Machine-learning estimates, not calculations

* ScAl3(111) deposited on Ni2In3(0001): estimated r2SCAN+rVV10 interface separation energy 1.83 J/m²
* NbFeSb(110) deposited on KI(110): estimated r2SCAN+rVV10 interface separation energy 0.68 J/m²
* Gd2BiO2(001) deposited on ThN(100): estimated r2SCAN+rVV10 interface separation energy 1.88 J/m²
* TaAs(001) deposited on CaTiO3(100): estimated r2SCAN+rVV10 (remark: this method failed a lab check: work of separation) interface separation energy 1.61 J/m²
* ScNi2(111) deposited on Na(110): estimated r2SCAN+rVV10 interface separation energy 1.43 J/m²
* Ba2In2O5(100) deposited on AgAlO2(10-10): estimated r2SCAN+rVV10 interface separation energy 1.36 J/m²
* LaS(100) deposited on Ni3S2(10-11): estimated r2SCAN+rVV10 interface separation energy 2.07 J/m²
* YGe(010) deposited on CuAl2(110): estimated r2SCAN+rVV10 interface separation energy 2.2 J/m²
* fcc Co(110) deposited on RbCaF3(100): estimated r2SCAN+rVV10 (remark: this method failed a lab check: work of separation) interface separation energy 0.55 J/m²
* CuInTe2(103) deposited on FeAs2(010): estimated r2SCAN+rVV10 interface separation energy 0.84 J/m²
* VRh3(110) deposited on monoclinic MoO2(10-1): estimated r2SCAN+rVV10 interface separation energy 2.88 J/m²
* P63mc ZnO(11-20) on Pna21 ZnGeN2(010): estimated r2SCAN+rVV10 interface separation energy 3.34 J/m²
* cubic TaN(100) deposited on BaSiF6(10-10): estimated r2SCAN+rVV10 (remark: this method failed a lab check: work of separation) interface separation energy 0.67 J/m²
* Mo(110) deposited on CaSb2O6(10-11): estimated r2SCAN+rVV10 (remark: this method failed a lab check: work of separation) interface separation energy 2.85 J/m²
* Na(110) on TaC(001) (rock salt structure): estimated r2SCAN+rVV10 (remark: this method has passed no lab check, and failed one on pairs that react) work of interfacial separation per unit area 0.93 J/m²
* Hf(10-11) deposited on Ni3Se2(10-11): estimated r2SCAN+rVV10 interface separation energy 3.27 J/m²
* Y2C(10-14) deposited on Ru2Si(010): estimated r2SCAN+rVV10 interface separation energy 3.09 J/m²
* NaH(100) deposited on BPO4(100): estimated r2SCAN+rVV10 interface separation energy 0.55 J/m²
* cubic C(110) deposited on ZnO(11-20): estimated r2SCAN+rVV10 interface separation energy 1.74 J/m²
* CrB(111) deposited on BaZnOS(010): estimated r2SCAN+rVV10 (remark: this method failed a lab check: work of separation) interface separation energy 0.93 J/m²
* P63/mmc Ho(0001) on Fm-3m NdTe(100): estimated r2SCAN+rVV10 interface separation energy 1.68 J/m²
* R-3m TlSbTe2(0001) on R-3 SbI3(0001): estimated r2SCAN+rVV10 interface separation energy 0.25 J/m²
* Pm-3m LaZn(110) on P42/nmc HfO2(101): estimated r2SCAN+rVV10 (remark: this method failed a lab check: work of separation) interface separation energy 1.41 J/m²
* YB4(001) deposited on cubic TaN(100): estimated r2SCAN+rVV10 interface separation energy 2.26 J/m²
* ScGe(111) deposited on NiO(100): estimated r2SCAN+rVV10 (remark: this method failed a lab check: work of separation) interface separation energy 1.09 J/m²
* Ag3PS4(100) deposited on Ge2As2Te5(0001): estimated r2SCAN+rVV10 interface separation energy 0.35 J/m²
* I-4 Cu2ZnGeTe4(100) on I-42d MgSiAs2(101): estimated r2SCAN+rVV10 interface separation energy 1.01 J/m²
* VIr3(110) deposited on Bi2Te3(0001): estimated r2SCAN+rVV10 (remark: this method failed a lab check: work of separation) interface separation energy 2.19 J/m²
* TiAl(110) deposited on MoGe2(001): estimated r2SCAN+rVV10 interface separation energy 3.16 J/m²
* ScB2(0001) deposited on RbDyO2(10-14): estimated r2SCAN+rVV10 (remark: this method failed a lab check: work of separation) interface separation energy 1.7 J/m²
* Pbcn W2C(010) on P63/mmc NiAs(10-10): estimated r2SCAN+rVV10 interface separation energy 2.91 J/m²
* Cmcm CaAg(010) on Pm-3m MgPd(100): estimated r2SCAN+rVV10 interface separation energy 2.6 J/m²